Estimates for ideal, clean interfaces

When a hexagonal PtSb(10$\bar{1}$1)/tetragonal BaHI(001) stack is calculated with estimated r2SCAN+rVV10 (remark: this method failed a lab check: work of separation), the work of separation is 0.49 J/m².